Calculated results with some random noise added

Ir, Si–vacancy pair moving on the Ir sublattice by approximate r2SCAN -> migration barrier (in all three dimensions) 1.37 eV
hexagonal BN, (V_B + C_B) complex by approximate HSE06 (remark: v_B can rearrange into a lower defect) -> binding energy (positive if they attract) (C_B(0) + v_B(-2) → C_B–v_B(-2)) 2.6 eV
A-type La₂O₃, (Si_La + Hf_La) complex by approximate HSE06 (remark: Hf_La–Si_La(-2) has rearranged away from the named sites; the host may rearrange around Hf_La–Si_La(-2)) -> binding energy (positive if they attract) (Hf_La(-1) + Si_La(-1) → Hf_La–Si_La(-2)) 0.69 eV
InGaZnO₄ (space group P2/m), (W_In + Li_Zn) complex, ordered mixed crystal by approximate HSE06 (remark: W_In(+3) may not be converged) -> binding energy (positive if they attract) (Fermi level at mid-gap) 1.04 eV
4H-SiC (space group P6₃mc), (Be_Si + Al_Si) complex by approximate HSE06 (remark: Al_Si–Be_Si(+1) may not be converged; at or just beyond a band edge in HSE06) -> transition level below conduction band (+1/0) 3.81 eV
C (space group Fd-3m), (Sn_C + Si_C) complex by approximate HSE06 -> binding energy (positive if they attract) (Si_C(0) + Sn_C(0) + 2 h⁺ → Si_C–Sn_C(+2)) -0.57 eV
GaN, (F_N + Al_Ga) complex by approximate HSE06 -> binding energy (positive if they attract) (Fermi level at the conduction band's bottom) 0.04 eV
bixbyite Sc₂O₃, interstitial Cl diffusion, -1 charge state by approximate HSE06 (remark: In r2SCAN a form with the displaced host atom further from the guest, or the host further rearranged, lies up to 0.6 eV below the lowest compact form) -> migration barrier (in all three dimensions) 1.77 eV
GaAs, (Hᵢ + Ga_As) complex by approximate HSE06 -> binding energy (positive if they attract) (Fermi level at the conduction band's bottom) 1.07 eV
HfO2 (space group Pca21), Si on Hf's site next to Sr on Hf's site by approximate HSE06 (remark: some electrons of Si_Hf–Sr_Hf(-4) may be the host's own) -> binding energy (positive if they attract) (Si_Hf(-2) + Sr_Hf(-2) → Si_Hf–Sr_Hf(-4)) -0.01 eV
zinc-blende GaP (space group F-43m), Cd on Ga's site next to Zn on Ga's site by approximate HSE06 -> binding energy (positive if they attract) (Cd_Ga(-1) + Zn_Ga(-1) + h⁺ → Cd_Ga–Zn_Ga(-1)) 0.08 eV
fluorite CaF₂, (Fᵢ + O_F) complex by approximate HSE06 (remark: the host may rearrange around O_F(+1)) -> binding energy (positive if they attract) (O_F(+1) + F_i(-1) → O_F–F_i(0)) 2.14 eV